These calculated values have been blurred a little, so none is exact

c-silicon, Au(Si)-Se(Si) by approximate HSE06 → acceptor level (0/1-) above E_v 1.43 eV
α-alumina (R-3c), Ti(Al)-Zr(Al) by approximate HSE06 → double acceptor level (1-/2-) above E_v 7.55 eV